Surrogate-model predictions for real and hypothetical materials (not calculations):

ML-hybrid DFT (HSE06) run on C₄H₇BrINS₂ (space group Cc, #9) finished: estimated band gap = 3.41 eV
ML-r2SCAN with hybrid band edges run on Be₀.₆Ge₀.₄O₁.₄–4H-SiC interface (remark: a learned potential made the glass; this method failed a lab check) finished: electron barrier = 0.65 eV
ML-DFT (r2SCAN) run on MnVSe3 (space group P1), neutral Mn vacancy, Mn-rich finished: formation energy = 2.14 eV
ML-DFT (r2SCAN) run on C₈Mg₂₄Sc₃Ti₁₂Y (space group Cm, #8) finished: formation energy = -0.27 eV per atom
ML-r2SCAN+rVV10 run on cubic ScSb(100) on hexagonal MoS₂(0001) (remark: this method failed a lab check) finished: work of separation = 0.36 J/m²
ML-HSE06 + SOC run on InAs0.1875P0.8125/In0.9375Ga0.0625As0.5P0.5 on GaSb(001) (remark: this method failed a lab check) finished: electron barrier from the first layer into the second = -0.15 eV
ML-r2SCAN+rVV10 run on orthorhombic antiperovskite Ba₃GeO(100) slab, from the bulk band edges finished: ionization energy = 1.76 eV
ML-r2SCAN+rVV10 run on Cs2LiPS4 (space group Fddd) finished: electron effective mass = 1.03 electron masses